Calculated results with some random noise added

monoclinic ordered Hf₀.₅Zr₀.₅O₂ (Pc, monoclinic), tantalum atom occupying a hafnium lattice site paired with a fluorine atom occupying an oxygen lattice site (TaHf–FO), ordered alloy phase; approximate HSE06; (+/2-) defect level above the top of the valence band 5.4 eV
α-quartz silicon dioxide, hafnium atom occupying a silicon lattice site paired with a carbon atom occupying an oxygen lattice site (HfSi–CO); approximate HSE06 (remark: C_O–Hf_Si(+1) may not be converged; the host may rearrange around C_O–Hf_Si(+1)); (+/0) defect level above the top of the valence band 3.06 eV